Machine-learning estimates for known or invented materials (not calculations).

| Formula | Space group | System | Functional | Remark | Result |
|---|---|---|---|---|---|
| ScMnPd2 (301) surface | I4/mmm | - | ML-r2SCAN meta-GGA | - | vacuum work function 3.92 eV |
| Mn13O20 | P21/c | - | ML-r2SCAN meta-GGA | - | estimated bandgap energy 0.44 eV |
| H8Pd6SBr2N6 | P-4m2 | - | ML-r2SCAN+rVV10 | - | effective mass (holes) 1.15 m0 |
| Mn2Be3Ag (0001) surface | P63/mmc | - | ML-DFT (PBEsol) | - | E_surf 2.12 J m⁻² |
| glassy Si0.66Al0.28B0.06O1.156N0.449 | - | - | ML-r2SCAN+rVV10 | a learned potential made the glass | material density 2.65 g/cc |
| KNbGe2O7 | P4bm | - | ML-r2SCAN meta-GGA | - | effective mass (holes) 2.92 m0 |
| ScNi on an AlAs(001) substrate | - | - | ML-r2SCAN meta-GGA | - | γ_int -0.13 J m⁻² |
| In5GaAsP3N2 (001) surface | P21 | from the bulk band edges | ML-r2SCAN meta-GGA | - | ionization potential (IP) 5.06 eV |
| glassy Si9As38Se53 | - | - | ML-HSE06 hybrid DFT | a learned potential made the glass | estimated energy gap excluding band tails 2.31 eV |
| RbIn3Nb3BO12 | R-3m | - | ML-r2SCAN meta-GGA | - | modulus of elasticity in shear 76 GPa |
| YZr9In2 | Amm2 | (100) surface | an ML model of the study of adsorption in HSE06+D4 (starting from r2SCAN's structures) | - | HSE06+D4 adsorption energy of hydrogen -1.43 eV |
| V4Zn3Cd2In4Pd3 | I4/mmm | (110) surface | ML-r2SCAN+rVV10 | - | vacuum work function 4.33 eV |
| Sr2ZnRhO6 | I4/m | - | ML-r2SCAN meta-GGA | - | estimated bandgap energy 0.40 eV |
| Ge2TeS | Pm | - | ML-r2SCAN+rVV10 | - | ΔHf -0.10 eV atom⁻¹ |
| amorphous As21Ga22Se57 | - | - | ML-r2SCAN+D3 | a learned potential made the glass | energy of formation -0.32 eV atom⁻¹ |
| BaTi4O9 | Pmmn | (102) surface | ML-r2SCAN meta-GGA | - | ionization potential (IP) 6.74 eV |